Values estimated by a neural network for materials that may not exist (not calculations):

* RaSi₂P₂ (space group P4₂mc): ML-r2SCAN, averaged at 300 K, over all directions average hole effective mass 0.48 m_0
* interface of In₀.₃₁₂₅Ga₀.₆₈₇₅P₀.₄₃₇₅Sb₀.₅₆₂₅ with Cd₀.₇₅Hg₀.₂₅Se, strained to GaSb (001): ML-HSE06 + spin-orbit coupling (remark: this method failed a lab check) band offset VBM(In₀.₃₁₂₅Ga₀.₆₈₇₅P₀.₄₃₇₅Sb₀.₅₆₂₅) − VBM(Hg₀.₂₅Cd₀.₇₅Se) 0.93 eV
* amorphous Sb₀.₈₃P₀.₁₇: ML-r2SCAN+rVV10 (remark: a learned potential made the glass) density ρ 5.73 g/cm^3
* zinc(0001)/rock salt-type hafnium nitride (110): ML-r2SCAN+rVV10 (remark: this method failed a lab check) ideal work of separation (W_sep) 2.46 J m-2